Task: estimate the ML-r²SCAN result for a dilute Nb solute in Sn (I41/amd, No. 141).
Answer: heat of solution with respect to the pure elemental solute 1.6 eV